ML estimates for real and hypothetical materials (not simulated directly).

LiCdWF8 in I-4; ML-r²SCAN+U; electron band mass 7.9 m_0